Estimates, from a fitted model

# ML-estimated static relative permittivity
HRu2O8 | 6.8
Mn0.1Zn0.9Te | 10.6
Dy3BS3O3 | 15.8
Ca2CdSi2O7 | 10.6
BaHf(AsO4)2 | 11.8
KTi2P3N6O27 | 8.0
Li3Sb5S14 | 22.4
K0.5Li2.62PO4 | 6.6
SmGeNbO6 | 21.3
PtN4O12 | 4.38
KSbS3 | 12.7
BaZrNb2O8 | 72
La3Y2O3F9 | 13.6
BaHo4VCO10 | 15.8
Ba4PrB3O10 | 12.3